Machine-learning estimates, not calculations

{"formula": "Ni(001) on V2C(110) (ζ-Fe2N structure)", "xc": "ML-r²SCAN+rVV10", "remark": "this method has passed no lab check, and failed one on pairs that react", "work of separation [J/m²]": 4.6}
{"formula": "Co3O4(100)/PbClF(001) interface", "xc": "ML-r²SCAN+rVV10", "work of separation [J/m²]": 0.9}
{"formula": "Cr3C2(100)/Bi2SiO5(100) interface", "xc": "ML-r²SCAN+rVV10", "remark": "this method failed a lab check: work of separation", "work of separation [J/m²]": 3.5}
{"formula": "P6/mmm ScB2(11-20) on P-3m1 CaMg2N2(10-11)", "xc": "ML-r²SCAN+rVV10", "remark": "this method failed a lab check: work of separation", "work of separation [J/m²]": 1.7}
{"formula": "PdTe2(0001)/BaMg2Bi2(0001) interface", "xc": "ML-r²SCAN+rVV10", "remark": "this method failed a lab check: work of separation", "work of separation [J/m²]": 0.7}
{"formula": "tetragonal MoO2(100)/CaNb2O6(010) interface", "xc": "ML-r²SCAN+rVV10", "remark": "this method failed a lab check: work of separation", "work of separation [J/m²]": 0.9}
{"formula": "TmTl(110)/Fe4N(111) interface", "xc": "ML-r²SCAN+rVV10", "work of separation [J/m²]": 3}
{"formula": "YGa2(11-20)/MoB2(01-12) interface", "xc": "ML-r²SCAN+rVV10", "work of separation [J/m²]": 3.2}
{"formula": "ZrSi2(001)/TiAl3(001) interface", "xc": "ML-r²SCAN+rVV10", "work of separation [J/m²]": 3.1}
{"formula": "BaNb7O9(001)/Mo5Si3(100) interface", "xc": "ML-r²SCAN+rVV10", "work of separation [J/m²]": 2.1}
{"formula": "Au(110)/WP2(010) interface", "xc": "ML-r²SCAN+rVV10", "work of separation [J/m²]": 1.7}
{"formula": "Pt(100)/NaHF2(01-12) interface", "xc": "ML-r²SCAN+rVV10", "remark": "this method failed a lab check: work of separation", "work of separation [J/m²]": 0.4}
{"formula": "LaCuO3(01-12)/K2Se3(010) interface", "xc": "ML-r²SCAN+rVV10", "remark": "this method failed a lab check: work of separation", "work of separation [J/m²]": 1.1}
{"formula": "FePt(001)/Cu2CdGeTe4(001) interface", "xc": "ML-r²SCAN+rVV10", "remark": "this method failed a lab check: work of separation", "work of separation [J/m²]": 2.5}
{"formula": "P63/m Ti3Se4(11-20) on P4/mmm FeNi(100)", "xc": "ML-r²SCAN+rVV10", "work of separation [J/m²]": 1.7}
{"formula": "V2C(110)/ZrTe3(001) interface", "xc": "ML-r²SCAN+rVV10", "work of separation [J/m²]": 2.7}
{"formula": "F-43m BAs(111)B on R-3m CuRhO2(10-14)", "xc": "ML-r²SCAN+rVV10", "work of separation [J/m²]": 3.1}
{"formula": "MgF2(100)/CdZnTe2(100) [zincblende (110)] interface", "xc": "ML-r²SCAN+rVV10", "work of separation [J/m²]": 0.2}
{"formula": "cubic CuI(110)/CdSiAs2(101) interface", "xc": "ML-r²SCAN+rVV10", "work of separation [J/m²]": 0.4}
{"formula": "P4/mbm YB4(100) on Fd-3m Ge(111)", "xc": "ML-r²SCAN+rVV10", "remark": "this method failed a lab check: work of separation", "work of separation [J/m²]": 2.7}
{"formula": "YbIn(111)/SnO(001) interface", "xc": "ML-r²SCAN+rVV10", "remark": "this method failed a lab check: work of separation", "work of separation [J/m²]": 0.7}
{"formula": "TaIr3(110)/Ru(0001) interface", "xc": "ML-r²SCAN+rVV10", "work of separation [J/m²]": 5}
{"formula": "V2GaC(10-10)/CoPt(100) interface", "xc": "ML-r²SCAN+rVV10", "work of separation [J/m²]": 3.1}
{"formula": "K3OI(100)/Y2MoO6(010) interface", "xc": "ML-r²SCAN+rVV10", "work of separation [J/m²]": 1.6}